Machine-learning estimates, not calculations

Pm-3m NdHg(111) on Fd-3m HfMo2(111)
functional: ML-predicted r²SCAN+rVV10
work of separation (WoS): 3.78 J/m^2

TiSi(110) on top of Na2HgO2(001)
functional: ML-predicted r²SCAN+rVV10
remark: this method failed a lab check: work of separation
work of separation (WoS): 0.98 J/m^2

P4/mmm MnPt(001) on P63/mcm Zr5Si3(10-10)
functional: ML-predicted r²SCAN+rVV10
work of separation (WoS): 3.6 J/m^2

Fm-3m Ca(111) on P63/mmc Ru(10-10)
functional: ML-predicted r²SCAN+rVV10
work of separation (WoS): 2.93 J/m^2

Fm-3m HoTe(100) on P63/mmc Dy(0001)
functional: ML-predicted r²SCAN+rVV10
work of separation (WoS): 1.49 J/m^2

Nb3B2(110) on top of CaBr2(010)
functional: ML-predicted r²SCAN+rVV10
remark: this method failed a lab check: work of separation
work of separation (WoS): 0.98 J/m^2

Zn(0001) on Mo-ended Mo3Si(110) (A15 structure)
functional: ML-predicted r²SCAN+rVV10
remark: this method has passed no lab check, and failed one on pairs that react
interfacial cleavage energy: 3.77 J/m^2

ZrSe2(0001) on top of RbLuO2(10-14)
functional: ML-predicted r²SCAN+rVV10
work of separation (WoS): 0.49 J/m^2

Im-3m Li(110) on I4/mcm Hf2Ge(112)
functional: ML-predicted r²SCAN+rVV10
work of separation (WoS): 1.94 J/m^2

Cd(10-11) on top of Pd(111)
functional: ML-predicted r²SCAN+rVV10
work of separation (WoS): 3.17 J/m^2

CaTe(100) on top of SnS2(0001)
functional: ML-predicted r²SCAN+rVV10
work of separation (WoS): 0.32 J/m^2

Mg(10-10) on top of Ti2C(100)
functional: ML-predicted r²SCAN+rVV10
work of separation (WoS): 1.81 J/m^2

Ni2Si(101) on top of TiTc(111)
functional: ML-predicted r²SCAN+rVV10
work of separation (WoS): 4.54 J/m^2

AuSn(0001) on top of Cs2TeBr6(111)
functional: ML-predicted r²SCAN+rVV10
remark: this method failed a lab check: work of separation
work of separation (WoS): 0.32 J/m^2

In(110) on top of Ni3C(10-14)
functional: ML-predicted r²SCAN+rVV10
work of separation (WoS): 3.09 J/m^2

Cu(100) on top of SrH2(011)
functional: ML-predicted r²SCAN+rVV10
remark: this method failed a lab check: work of separation
work of separation (WoS): 1.49 J/m^2

Cr(110) on top of A15 W(110)
functional: ML-predicted r²SCAN+rVV10
work of separation (WoS): 4.61 J/m^2

TiSi(110) on top of In2O3(110)
functional: ML-predicted r²SCAN+rVV10
remark: this method failed a lab check: work of separation
work of separation (WoS): 2.25 J/m^2

Na(110) on top of Pb2O3(10-1)
functional: ML-predicted r²SCAN+rVV10
remark: this method failed a lab check: work of separation
work of separation (WoS): 2.13 J/m^2

Si(110) on top of SnWO4(010)
functional: ML-predicted r²SCAN+rVV10
work of separation (WoS): 1.08 J/m^2

Au(111) on top of NbPd3(001)
functional: ML-predicted r²SCAN+rVV10
work of separation (WoS): 3.38 J/m^2

Re(0001) on V2C(110) (ζ-Fe2N structure)
functional: ML-predicted r²SCAN+rVV10
remark: this method has passed no lab check, and failed one on pairs that react
interfacial cleavage energy: 4.97 J/m^2

BeSiN2(010) on top of Ca3BiN(100)
functional: ML-predicted r²SCAN+rVV10
work of separation (WoS): 2.09 J/m^2

Fm-3m DyH2(110) on Fd-3m LiZn(111)
functional: ML-predicted r²SCAN+rVV10
work of separation (WoS): 1.19 J/m^2

SmSI(0001) on top of Na2HgO2(001)
functional: ML-predicted r²SCAN+rVV10
work of separation (WoS): 0.23 J/m^2

P63/mmc Mg(0001) on Fm-3m Yb(100)
functional: ML-predicted r²SCAN+rVV10
work of separation (WoS): 1.42 J/m^2

TiAl3(112) on top of V3Sn(110)
functional: ML-predicted r²SCAN+rVV10
work of separation (WoS): 3.99 J/m^2

TiN(100) on top of RbH(100)
functional: ML-predicted r²SCAN+rVV10
remark: this method failed a lab check: work of separation
work of separation (WoS): 0.53 J/m^2

Ca(110) on top of Ti5Si4(001)
functional: ML-predicted r²SCAN+rVV10
work of separation (WoS): 2.1 J/m^2

I4/m Ti4O5(101) on P-3m1 CaMg2As2(10-11)
functional: ML-predicted r²SCAN+rVV10
remark: this method failed a lab check: work of separation
work of separation (WoS): 1.39 J/m^2

ZrB12(100) on top of BaF2(111)
functional: ML-predicted r²SCAN+rVV10
remark: this method failed a lab check: work of separation
work of separation (WoS): 1.01 J/m^2

Ti2N(210) on top of SrPd5(10-10)
functional: ML-predicted r²SCAN+rVV10
work of separation (WoS): 4.77 J/m^2